| Formula | Space group | Theory | Modulus of elasticity in shear [GPa] |
|---|---|---|---|
| tetragonal Cs<sub>2</sub>AgSbTe<sub>4</sub> | I4cm, no. 108 | ML-r2SCAN+rVV10 | 8 |
| tetragonal SrAg<sub>4</sub>Al<sub>4</sub> | I4/m, no. 87 | ML-DFT-r2SCAN | 29 |
| Sr3CdO4 | P4/nmm | ML-r2SCAN+rVV10 | 54 |
| orthorhombic Sc<sub>2</sub>Ni<sub>7</sub>Ir<sub>2</sub> | Pnnm, no. 58 | ML-DFT-r2SCAN | 85 |
| La2ZnC4Ga3 | P-4m2 | ML-DFT-r2SCAN | 78 |
| BiSb7O19 | Pc | ML-DFT-r2SCAN | 86 |
| AlTiSi2 | Pmn21 | ML-DFT-PBEsol | 82 |
| monoclinic AlTi<sub>3</sub>N<sub>5</sub> | C2/m, no. 12 | ML-DFT-r2SCAN | 152 |
| triclinic Ca<sub>4</sub>Ge<sub>3</sub>Si(ScO<sub>3</sub>)<sub>8</sub> | P-1, no. 2 | ML-DFT-r2SCAN | 64 |
| tetragonal Mg<sub>4</sub>HfNb<sub>3</sub>N<sub>8</sub> | P4/mmm, no. 123 | ML-DFT-PBEsol | 175 |
| tetragonal Sr<sub>2</sub>Pt<sub>4</sub>Al<sub>3</sub>Ge | P-4m2, no. 115 | ML-DFT-r2SCAN | 26 |
| Cs2VSbSeS4 | P-1 | ML-r2SCAN+rVV10 | 6 |
| triclinic Na<sub>3</sub>SnSb<sub>2</sub>P<sub>2</sub>RuO<sub>15</sub> | P-1, no. 2 | ML-r2SCAN+U | 44 |
| triclinic Ba<sub>3</sub>VCrSi<sub>6</sub>Se<sub>18</sub> | P-1, no. 2 | ML-DFT-r2SCAN | 14 |
| Sc3Ti2Ni4 | C2/m | ML-DFT-r2SCAN | 39 |
| orthorhombic germanium(II) sulfide | Pnma, no. 62 | ML-DFT-r2SCAN | 20 |
| trigonal ScAgSe<sub>2</sub> | P-3m1, no. 164 | ML-DFT-r2SCAN | 21 |
| tetragonal Sn<sub>3</sub>Co<sub>2</sub>Zn | P4/mmm, no. 123 | ML-DFT-r2SCAN | 38 |
| orthorhombic K<sub>4</sub>Ca<sub>2</sub>MgZn<sub>4</sub>Si<sub>3</sub>N<sub>10</sub> | Pcc2, no. 27 | ML-DFT-r2SCAN | 56 |
| monoclinic Zn<sub>4</sub>(C<sub>2</sub>O<sub>4</sub>)(AsO<sub>4</sub>)<sub>2</sub>·2H<sub>2</sub>O | P2<sub>1</sub>/c, no. 14 | ML-r2SCAN+rVV10 | 28 |
| ZrS | Fm-3m | ML-DFT-r2SCAN | 43 |
| trigonal Mg<sub>3</sub>ScN<sub>3</sub> | P-31m, no. 162 | ML-DFT-r2SCAN | 84 |
| monoclinic Zr<sub>16</sub>Ti<sub>16</sub>ZnInSi<sub>14</sub> | C2, no. 5 | ML-DFT-r2SCAN | 81 |
| Cr2CoSi8HO25 | Fddd | ML-r2SCAN+U | 30 |
| hexagonal Pu<sub>3</sub>Cl<sub>3</sub>F<sub>5</sub> | P-62m, no. 189 | ML-DFT-r2SCAN | 31 |
| rhombohedral In<sub>6</sub>MoO<sub>12</sub> | R-3, no. 148 | ML-DFT-r2SCAN | 63 |
| monoclinic BaCrCo | P2<sub>1</sub>/m, no. 11 | ML-DFT-r2SCAN | 10 |
| monoclinic CsK<sub>3</sub>Bi<sub>2</sub>O<sub>5</sub> | Cm, no. 8 | ML-DFT-r2SCAN | 11 |
| rhombohedral MgNi<sub>3</sub>Si<sub>6</sub> | R-3m, no. 166 | ML-DFT-r2SCAN | 68 |
| FeV3O9 | C2/c | ML-r2SCAN+U+rVV10 | 27 |
| orthorhombic Ti<sub>6</sub>ON<sub>2</sub> | Pnnm, no. 58 | ML-r2SCAN+rVV10 | 127 |
| triclinic SrAl<sub>2</sub>(P<sub>2</sub>O<sub>7</sub>)<sub>2</sub> | P-1, no. 2 | ML-DFT-r2SCAN | 60 |